| compound | symmetry | functional | highest plasma frequency [eV] |
|---|---|---|---|
| Sr7Ca7B4As14Os3 | P21/m | ML-DFT (r2SCAN) | 2.27 |
| CaRhZn5 | P4/mmm | ML-DFT (r2SCAN) | 5.59 |